At the ML-DFT (r2SCAN) level, CdPt (No. 221) shows an estimated band gap Eg of 0.00 eV.

According to ML-DFT (r2SCAN), Li3SnPd6 (No. 11) has a ΔEf of -0.46 eV/atom.

At the ML-r2SCAN on a learned potential's paths level, Te migration by the vacancy mechanism in TlPm3Te2 (C2/c) (path: the easiest) shows a diffusion barrier of 2.34 eV.

According to ML-r2SCAN+rVV10, 1L-SnS2/Cu3Au(111) has an unrelaxed W_sep of 1.33 J m-2.

According to ML-DFT (r2SCAN), MnCoAs2 (No. 164) has a compression modulus of 105 GPa.

At the ML-DFT (r2SCAN) level, GaN(0001) with a BeAu overlayer shows an interfacial energy γ of 0.24 J m-2.

At the ML-r2SCAN+rVV10 level, a film of Cu(111) on tetragonal BaTiO3(110) (remark: this method failed a lab check) shows a W_sep of 0.97 J m-2.

According to ML-r2SCAN on a learned potential's paths, N diffusion via vacancies in TaN2 (tantalum dinitride) (No. 54) (path: the easiest) has a diffusion barrier of 1.17 eV.

According to ML-DFT (r2SCAN), Sr2GaAl3 (No. 25) has a ΔEf of -0.36 eV/atom.

According to ML-DFT-PBEsol, a (01-12)-oriented surface of Al8Ti9RuB36 (No. 166) has a surface energy γ of 2.53 J m-2.

According to ML-r2SCAN+rVV10, Ba3CaSn12 (No. 5) (remark: without LO-TO splitting) has a highest-frequency Γ mode without LO–TO splitting of 169 cm-1.

At the ML-r2SCAN+rVV10 with HSE06 band edges level, rock salt-type LiF(001) with a Cu(001) overlayer shows an n-type SBH of 6.22 eV.

According to ML-hybrid DFT (HSE06), ZnGa2Te4 (zinc gallium telluride) (No. 121) has a high-frequency dielectric constant of 8.7.

At the ML-r2SCAN+rVV10 level, Ga3Ge2Sb3Te4 (P4mm) shows a compression modulus of 38.0 GPa.

According to ML-r2SCAN+rVV10 with HSE06 band edges, an AgAuF4(110)/TiS3(001) heterostructure has a barrier height for holes going from AgAuF4 to TiS3 of -0.99 eV.

At the ML-DFT (r2SCAN) level, PRh3Se5S (No. 164) (remark: without LO-TO splitting) shows a highest-frequency Γ mode without LO–TO splitting of 464 cm-1.

At the ML model of a dielectric-dependent hybrid with spin–orbit coupling level, the La0.5Bi0.5Lu0.5Y0.5O3/La0.5Bi0.5InO3 interface, (001) orientation, at the in-plane lattice constant of BaHf0.75Sn0.25O3 (remark: this method failed a lab check) shows a barrier height for holes going from La0.5Bi0.5Lu0.5Y0.5O3 to La0.5Bi0.5InO3 of 0.11 eV.

According to ML-DFT (r2SCAN), Ta3Ti6Cr3Ni7 (No. 139) has a ΔEf of -0.23 eV/atom.

At the ML-r2SCAN+rVV10 level, LaMg14In14Bi3Se41 (C2/c) (remark: without LO-TO splitting) shows a highest-frequency Γ mode without LO–TO splitting of 290 cm-1.

At the ML-r2SCAN+rVV10 level, two-layer Sb2S3 (remark: this method failed a lab check) shows a work of separation W_sep of 0.291 J m-2.

According to ML-r2SCAN+rVV10, Ta-ended CuAl2-type Ta2B(001) with a Co(0001) overlayer (remark: this method failed a lab check) has a W_sep of 5.08 J m-2.

According to ML-r2SCAN+U+rVV10, with HSE06's ε∞, Al2V3WO10 (Pbca) has a low-frequency dielectric constant of 16.6.

At the ML-DFT (r2SCAN) level, a stack with a mixed oxide of sodium (50%) and magnesium (50%) between amorphous SiO2 and amorphous HfO2 (remark: a learned potential made the glass; this method failed a lab check; the HfO2 is largely crystalline) shows a change in threshold voltage of -1.061 V.

At the ML-DFT (r2SCAN) level, Sc2SnTe3Se (No. 160) shows a shear modulus μ of 16.8 GPa.

At the ML-r2SCAN+rVV10 level, H10C7SCl2 (No. 2) shows an estimated band gap Eg of 3.00 eV.

According to ML-DFT (r2SCAN), the (20-25) surface of Fe2NS (R-3m) has an electron work function of 4.90 eV.

According to ML-DFT (r2SCAN), KU2V2Sb2O16 (P31m) (at 300 K) has a phonon thermal conductivity of the isotopically pure crystal of 1.49 W m-1 K-1.

At the ML-DFT (r2SCAN) level, the zinc–lead anti-site defect pair in Zr5ZnPb2 (No. 140) (charge: 0) shows an E_f (close antisite pair) of 0.72 eV.

According to ML-DFT (r2SCAN), ScTa4BiO3 (No. 166) has a compression modulus of 161 GPa.

According to ML-r2SCAN+rVV10, the (010) surface of Li3Mg3In7Sn5 (Amm2) has a surface energy γ of 0.58 J m-2.

According to ML-r2SCAN+rVV10, MgSe (P63mc) has an average linear thermal expansion coefficient at 300 K of 5.2 ppm/°C.

According to ML-DFT (r2SCAN), U2Au2Sn (No. 127) has a plasma frequency of 2.10 eV.